Ag<sub>4</sub>BaO<sub>2</sub> (041) surface (space group Cmmm) / ML-BEEF-vdW, on RPBE's structures / ΔE_HCOO* (BEEF-vdW): -1.33 eV
In<sub>12</sub>Zr<sub>5</sub>Y<sub>5</sub>La<sub>2</sub> (001) surface (space group P4/mmm) / ML-r2SCAN / meta-GGA (r2SCAN) adsorption energy for *S: -3.16 eV
LuGa3GeC4 (space group P3m1), (11-20) surface / ML-r2SCAN / meta-GGA (r2SCAN) adsorption energy for *H: -1.35 eV
SnCu (11-22) surface (space group P6<sub>3</sub>/mmc) / ML-BEEF-vdW, on RPBE's structures / H adsorption energy (BEEF-vdW): 0.24 eV